Estimated by a model fitted to DFT

TaMoN (001)/Cu$_3$Sn (001) by ML-predicted r2SCAN+rVV10 => W$_{sep}$ 1.28 J m⁻²